Estimates for ideal, clean interfaces

estimated r²SCAN+rVV10 predicts that P6/mmm NdGa2(10-12) on Fm-3m MgO(100) (remark: this method failed a lab check: work of separation) has a work of separation of 0.9 J/m².

estimated r²SCAN+rVV10 gives the hexagonal YGa2(11-20)/cubic ZrB12(110) interface a work of separation of 2.9 J/m².

estimated r²SCAN+rVV10 gives the tetragonal ZrS(001)/monoclinic Ni3Sn4(100) interface a work of separation of 1.6 J/m².

estimated r²SCAN+rVV10 predicts that the monoclinic Ga2O3(100)/cubic GaSb(110) interface has a work of separation of 0.3 J/m².

estimated r²SCAN+rVV10 predicts that the cubic PdAs2(100)/orthorhombic BiCuS2(001) interface (remark: this method failed a lab check: work of separation) has a work of separation of 0.9 J/m².

estimated r²SCAN+rVV10 gives the cubic HfRu(100)/tetragonal CaZnF4(001) interface (remark: this method failed a lab check: work of separation) a work of separation of 2.5 J/m².

estimated r²SCAN+rVV10 predicts that the cubic YPd3(110)/hexagonal ThNi2(10-10) interface has a work of separation of 4.1 J/m².

estimated r²SCAN+rVV10 gives the hexagonal Lu(0001)/orthorhombic CoB(001) interface a work of separation of 4.4 J/m².

estimated r²SCAN+rVV10 predicts that the tetragonal Nb5Te4(110)/tetragonal Sn(101) interface has a work of separation of 0.7 J/m².

estimated r²SCAN+rVV10 gives the hexagonal Ti2GaN(0001)/tetragonal HfO2(001) interface (remark: this method failed a lab check: work of separation) a work of separation of 3.2 J/m².

estimated r²SCAN+rVV10 gives the cubic CaF2(110)/orthorhombic HfGeTe4(010) interface a work of separation of 0.2 J/m².

estimated r²SCAN+rVV10 gives the cubic NdCd(100)/W(100) (Im-3m) interface a work of separation of 3.4 J/m².

estimated r²SCAN+rVV10 predicts that Pnma GdGaO3(100) on Pbcn Rh2S3(001) has a work of separation of 1 J/m².

estimated r²SCAN+rVV10 predicts that the cubic Pd(111)/orthorhombic Sr3Sn2O7(100) interface (remark: this method failed a lab check: work of separation) has a work of separation of 1 J/m².

estimated r²SCAN+rVV10 gives the cubic Ca2Ta2O7(110)/cubic NbRuSb(110) interface a work of separation of 1.2 J/m².

estimated r²SCAN+rVV10 gives the Mg(0001)–rock salt-type CaO(001) interface (remark: this method failed a lab check: a work of adhesion's change between two substrates) a work of separation of 0.5 J/m².